Estimated by a model fitted to DFT

When cubic YSe(100) on top of tetragonal LuPO4(110) is calculated with ML-estimated r²SCAN+rVV10 (remark: this method failed a lab check: work of separation), the work per unit area to separate the interface into two free surfaces is 0.78 J m-2.
We ran ML-estimated r²SCAN+rVV10 on cubic InSb(110) on top of tetragonal CaHBr(001) and found that its work per unit area to separate the interface into two free surfaces is 0.16 J m-2.
When Pnma SrH2(100) on Fm-3m KF(100) is calculated with ML-estimated r²SCAN+rVV10, the work per unit area to separate the interface into two free surfaces is 0.45 J m-2.
We ran ML-estimated r²SCAN+rVV10 on P42/mnm CoF2(100) on I41/amd TiO2(101) and found that its work per unit area to separate the interface into two free surfaces is 0.88 J m-2.
We ran ML-estimated r²SCAN+rVV10 on hexagonal LaZn5(10-10) on top of cubic FeCo(110) and found that its work per unit area to separate the interface into two free surfaces is 3.23 J m-2.
When hexagonal ZrB2(10-11) on top of cubic SiC2N4(110) is calculated with ML-estimated r²SCAN+rVV10 (remark: this method failed a lab check: work of separation), the work per unit area to separate the interface into two free surfaces is 1.15 J m-2.
We ran ML-estimated r²SCAN+rVV10 on rhombohedral PtCoO2(01-12) on top of cubic Ir(111) and found that its work per unit area to separate the interface into two free surfaces is 2.88 J m-2.
We ran ML-estimated r²SCAN+rVV10 on tetragonal Cr5B3(001) on top of cubic Ba3SnO(100) and found that its work per unit area to separate the interface into two free surfaces is 2.26 J m-2.
When hexagonal WC(10-10) on top of cubic LiBr(110) is calculated with ML-estimated r²SCAN+rVV10 (remark: this method failed a lab check: work of separation), the work per unit area to separate the interface into two free surfaces is 0.35 J m-2.
When cubic Ti3AlC(100) on top of cubic Li3NbO4(100) is calculated with ML-estimated r²SCAN+rVV10 (remark: this method failed a lab check: work of separation), the work per unit area to separate the interface into two free surfaces is 2.51 J m-2.
We ran ML-estimated r²SCAN+rVV10 on cubic HoTl(100) on top of cubic Cu(110) and found that its work per unit area to separate the interface into two free surfaces is 3.25 J m-2.
We ran ML-estimated r²SCAN+rVV10 on rhombohedral RbHoS2(11-20) on top of rhombohedral KNdTe2(0001) and found that its work per unit area to separate the interface into two free surfaces is 0.4 J m-2.